Calculated results with some random noise added

According to approximate HSE06, a single Nb atom replacing Zr with one H atom in an interstitial position as its nearest neighbour in monoclinic ZrO2 (P21/c) has a reaction energy gain for Nb_Zr(+1) + H_i(-1) → Nb_Zr–H_i(0) of 0.47 eV.
At the approximate HSE06 level, Ge on Ga's site next to Ti on Ga's site in β-Ga2O3 shows a binding energy (Fermi level at the host's own trapped hole's level) of -0.4 eV.
At the approximate HSE06 level, a complex of an Al_Si substitution and Ge substituting for Si in β-Si3N4 shows a fixed-charge binding energy for Al_Si(-1) + Ge_Si(0) → Al_Si–Ge_Si(-1) of 0.08 eV.
At the approximate HSE06 level, Al on Zn's site next to Sn on Ga's site in crystalline InGaZnO4, with Ga and Zn ordered in rows shows a neutral binding energy of -0.21 eV.
According to approximate HSE06, the La_Hf-Sn_Hf complex in m-HfO2 has a binding energy of the complex formed via La_Hf(-1) + Sn_Hf(-2) → La_Hf–Sn_Hf(-3) of -0.32 eV.
According to approximate HSE06, the Ga monovacancy paired with Mg substituting for Ga at nearest-neighbour distance in wurtzite GaN (remark: Mg_Ga–v_Ga can rearrange into a lower defect) has an energy gain upon Mg_Ga(-1) + v_Ga(-1) → Mg_Ga–v_Ga(-2) of -0.34 eV.
At the approximate HSE06 level, Ca on La's site next to N on O's site in rhombohedral LaAlO3 shows a pair binding energy (Ca_La(-1) + N_O(-1) → Ca_La–N_O(-2)) of -0.65 eV.
At the approximate HSE06 level, Mo on the In sublattice in the first coordination shell of the Si-on-In substitution in c-In2O3 shows a binding energy (positive if they attract) (Fermi level at the host's own trapped hole's level) of 0.07 eV.
According to approximate HSE06, a nearest-neighbor pair of an O interstitial and Cl replacing a C atom in 4H-SiC has an association energy for Cl_C(0) + O_i(0) → Cl_C–O_i(0) of 3.06 eV.
According to approximate HSE06, a nearest-neighbor pair of interstitial sodium and gold substituting for silicon in silicon has a binding energy of the +1 complex of 0.26 eV.
At the approximate HSE06 level, the C_O substitutional defect directly beside one Ge atom in place of a host Si atom in α-quartz SiO2 (remark: C_O–Ge_Si can rearrange into a lower defect) shows a binding energy (positive if they attract) (C_O(-2) + Ge_Si(0) → C_O–Ge_Si(-2)) of 1.01 eV.
At the approximate HSE06 level, a nearest-neighbor pair of Mg in place of one Al atom and a C_Al substitution in alpha-Al2O3 shows a stabilization energy of the pair in C_Al(-1) + Mg_Al(-1) → C_Al–Mg_Al(-2) of -0.29 eV.